Formula & Method & Remark & Conduction band offset Ec(second layer) − Ec(first layer) [eV] \\
\hline
In0.125Ga0.875As/Al0.5Ga0.5As0.8125Sb0.1875, coherently strained to (110)-oriented Ge & ML-HSE06+SOC & this method failed a lab check & 0.33 \\
In0.125Al0.875As0.625P0.375/In0.6875Al0.3125As0.875Sb0.125 on In0.75Al0.25As(001) & ML-HSE06+SOC & this method failed a lab check & -0.30 \\
In0.875Ga0.125As/Hg0.0625Zn0.9375Se0.9375Te0.0625, coherently strained to (001)-oriented GaAs & ML-HSE06+SOC & this method failed a lab check & 0.64 \\
In0.9375Al0.0625P/MgS, coherently strained to (110)-oriented GaAs & ML-HSE06+SOC & this method failed a lab check & 0.66 \\
Si0.9375Sn0.0625/Ge on AlAs0.75P0.25(110) & ML-HSE06+SOC & this method failed a lab check & 0.37 \\
MgS0.9375Se0.0625/Hg0.375Zn0.3125Cd0.3125S, coherently strained to (001)-oriented In0.3125Ga0.6875As & ML-HSE06+SOC & this method failed a lab check & -1.58 \\
Si0.75Ge0.25/Si0.8125Ge0.1875, coherently strained to (001)-oriented Si0.75Ge0.25 & ML-HSE06+SOC & this method failed a lab check & -0.05 \\
In0.8125Ga0.1875As/In0.125Al0.4375Ga0.4375As on InAs(110) & ML-HSE06+SOC & this method failed a lab check & 0.41 \\
In0.625Al0.25Ga0.125As/MgS0.3125Se0.4375Te0.25, coherently strained to (001)-oriented GaP & ML-HSE06+SOC & this method failed a lab check & 0.30 \\
InAs0.875Sb0.125/AlAs0.625Sb0.375, coherently strained to (001)-oriented AlAs & ML-HSE06+SOC & this method failed a lab check & 0.72 \\
In0.4375Ga0.5625Sb/CdS, coherently strained to (001)-oriented GaSb & ML-HSE06+SOC & this method failed a lab check & -0.41 \\
GaAs0.0625Sb0.9375/GaP0.125Sb0.875, coherently strained to (001)-oriented GaAs & ML-HSE06+SOC & this method failed a lab check & 0.01 \\
Al0.75Ga0.25As/GaAs, coherently strained to (001)-oriented Ge & ML-HSE06+SOC & this method failed a lab check & -0.22 \\
In0.875Ga0.125As/In0.0625Al0.9375As, coherently strained to (001)-oriented InP & ML-HSE06+SOC & this method failed a lab check & 0.83 \\
In0.1875Ga0.8125As0.5P0.5/AlAs0.25P0.5Sb0.25, coherently strained to (001)-oriented InAs & ML-HSE06+SOC & this method failed a lab check & 0.30 \\
In0.3125Al0.6875As0.6875Sb0.3125/In0.6875Ga0.3125P, coherently strained to (001)-oriented InP & ML-HSE06+SOC & this method failed a lab check & -0.51 \\
Al0.0625Ga0.9375As0.5Sb0.5/AlAs0.3125P0.6875, coherently strained to (001)-oriented AlP0.75Sb0.25 & ML-HSE06+SOC & this method failed a lab check & -0.44 \\
Si0.6875Ge0.3125/Hg0.25Zn0.1875Mg0.5625S, coherently strained to (110)-oriented Ge & ML-HSE06+SOC & this method failed a lab check & -0.09 \\
Ge0.90625Sn0.09375/Si0.75Ge0.125Sn0.125 on Ge(001) & ML-HSE06+SOC & this method failed a lab check & -0.32 \\
Al0.3125Ga0.6875P/In0.25Al0.625Ga0.125As, coherently strained to (001)-oriented In0.75Al0.25As & ML-HSE06+SOC & this method failed a lab check & 0.36 \\
CdSe/MgSe0.75Te0.25 on InP(001) & ML-HSE06+SOC & this method failed a lab check & 1.32 \\
GaAs/In0.125Al0.8125Ga0.0625P, coherently strained to (001)-oriented AlSb & ML-HSE06+SOC & this method failed a lab check & 0.38 \\
In0.0625Al0.875Ga0.0625N/Al0.5Ga0.5N, coherently strained to (0001)-oriented In0.0625Al0.9375N & ML-HSE06+SOC & this method failed a lab check & -0.29 \\
Al0.9375Ga0.0625As/In0.125Al0.875As, coherently strained to (001)-oriented Ge & ML-HSE06+SOC & this method failed a lab check & 0.03 \\
In0.5Al0.25Ga0.25As/In0.0625Al0.5Ga0.4375As0.8125P0.1875 on GaAs(001) & ML-HSE06+SOC & this method failed a lab check & 0.45 \\
GaSb/In0.0625Al0.9375Sb, coherently strained to (001)-oriented InAs & ML-HSE06+SOC & this method failed a lab check & 0.36 \\
In0.375Al0.5Ga0.125P/Al0.5625Ga0.4375As0.625Sb0.375 on AlAs0.25P0.75(001) & ML-HSE06+SOC & this method failed a lab check & 0.00 \\
InAs/In0.375Al0.625As0.75P0.25, coherently strained to (001)-oriented GaSb & ML-HSE06+SOC & this method failed a lab check & 0.87 \\
In0.6875Al0.0625Ga0.25As/In0.875Al0.125As on InP(001) & ML-HSE06+SOC & this method failed a lab check & 0.03 \\
Zn0.1875Mg0.8125S/GaP, coherently strained to (110)-oriented GaAs & ML-HSE06+SOC & this method failed a lab check & -0.31 \\
InAs/CdS0.375Se0.625 on Al0.0625Ga0.9375Sb(001) & ML-HSE06+SOC & this method failed a lab check & 0.35 \\
In0.25Ga0.75As0.1875Sb0.8125/Cd0.6875Mg0.3125Se0.8125Te0.1875, coherently strained to (001)-oriented In0.75Al0.25As & ML-HSE06+SOC & this method failed a lab check & -0.14 \\